Estimated by a model fitted to DFT

- film of LaTe(100) [Fm-3m] on CsF(110) [Fm-3m]: ML-r2SCAN+rVV10 (remark: this method failed a lab check: work of separation) W_sep 0.66 J m⁻²
- film of IrO2(100) [P42/mnm] on Li2Te(111) [Fm-3m]: ML-r2SCAN+rVV10 (remark: this method failed a lab check: work of separation) W_sep 1.04 J m⁻²
- film of BN(0001) [P63/mmc] on ScVO4(101) [I41/amd]: ML-r2SCAN+rVV10 W_sep 0.37 J m⁻²
- Fm-3m Pd(111) on R-3m RbYS2(10-14): ML-r2SCAN+rVV10 (remark: this method failed a lab check: work of separation) W_sep 1.32 J m⁻²
- film of Pt(110) [Fm-3m] on CoSn2(100) [I4/mcm]: ML-r2SCAN+rVV10 W_sep 3.51 J m⁻²
- film of Sn(100) [I41/amd] on Pt6Si5(001) [P21/m]: ML-r2SCAN+rVV10 W_sep 2.07 J m⁻²
- film of BaAg2(112) [Imma] on RuO2(100) [P42/mnm]: ML-r2SCAN+rVV10 W_sep 2.35 J m⁻²
- Pm-3m TiTc(110) on P4/mmm FePd(001): ML-r2SCAN+rVV10 W_sep 5.09 J m⁻²